Estimates, from a fitted model

Table. ML-estimated band gap [eV].
Cr$_{0.5}$Fe$_{0.5}$BrO = 1.88
Cl$_3$GeTl = 3.73
rhombohedral Sn$_{0.52}$Bi$_2$Te$_4$P$_{0.48}$ (R-3m) = 0.25
EuHg$_{0.92}$Zn$_{0.08}$SnS$_4$ = 2.13
Ag0.2Na3.8SiO4 = 3.90
Na$_4$Se$_6$Si$_2$Zn = 2.86
RbGdZnSe2.96S0.04 (Cmcm) = 2.83
K₂DyCu₂.₄Li₀.₆Te₄ = 1.31